Estimated by a model fitted to DFT

According to ML-estimated r2SCAN, interstitial Ru (Ru_i) diffusion in monoclinic HfO2 (charge state +4) has a migration barrier of 3.01 eV.